Predictions of a model fitted to DFT for known or invented materials.

We ran ML-r2SCAN + spin-orbit coupling on aluminium titanate (space group Amm2, No. 38) and found that its valence-band spin-splitting coefficient α is 0.048 eV Å.
We ran ML-r2SCAN + spin-orbit coupling on NaAc(CO3)2 (space group C2/c, No. 15) and found that its valence-band spin-splitting coefficient α is 0.000 eV Å.
We ran ML-r2SCAN + spin-orbit coupling on palladium(IV) oxide (space group Pnnm, No. 58) and found that its valence-band spin-splitting coefficient α is 0.000 eV Å.
When Li5TcN4 (space group Pmmn) is calculated with ML-r2SCAN + spin-orbit coupling, the valence-band spin-splitting coefficient α is 0.000 eV Å.
When Rb2Mg2Sc6MnS13 (space group Cmcm, No. 63) is calculated with ML-r2SCAN + spin-orbit coupling, the valence-band spin-splitting coefficient α is 0.000 eV Å.
We ran ML-r2SCAN + spin-orbit coupling on Nd8PaTaCd2Se3O17 (space group Pmna, No. 53) and found that its valence-band spin-splitting coefficient α is 0.000 eV Å.
When NaVSeO5 (space group P21/c, No. 14) is calculated with ML-r2SCAN + spin-orbit coupling, the valence-band spin-splitting coefficient α is 0.000 eV Å.
When C16H12BClN2 (space group P21, No. 4) is calculated with ML-r2SCAN + spin-orbit coupling, the valence-band spin-splitting coefficient α is 0.071 eV Å.